# Estimates from a network trained on simulations for real and hypothetical materials

crystal & space group & method & remark & result \\
\hline
hexagonal Cr$_2$Y & P6$_3$/mmc, #194 & ML-DFT (r2SCAN) & - & shear modulus 30.0 GPa \\
tetragonal Ba$_4$As$_2$O(101) on top of cubic RbCaF$_3$(110) & - & ML-r2SCAN+rVV10 with HSE06 band edges & - & valence offset (film less substrate) 6.28 eV \\
monolayer MoTe2 on TaSe2 & - & ML-r2SCAN+rVV10 & - & unrelaxed work of separation 0.34 J/m² \\
Fm-3m Rh(111) on P-4m2 HgCdTe2(100) [zincblende (110)] & - & ML-r2SCAN+rVV10 & this method failed a lab check & work of separation 1.99 J/m² \\
monoclinic MoDy$_2$SO$_5$ & Cc, #9 & ML-DD-r2SCANH with spin-orbit coupling & 4f levels left out & predicted band gap 2.85 eV \\
interface between a-Si$_{0.8}$Ru$_{0.2}$O$_{1.45}$N$_{0.36}$ and GaN & - & ML-r2SCAN with hybrid band edges & a learned potential made the glass; this method failed a lab check & electron barrier 2.34 eV \\
monoclinic Ho$_6$Na$_4$S$_6$O$_5$ & C2/m, #12 & ML-hybrid DFT (HSE06) & 4f levels left out & predicted band gap 3.65 eV \\
Ca4S3Se & R3m & ML-r2SCAN and r2SCAN+rVV10 & - & electronic permittivity 3.43 \\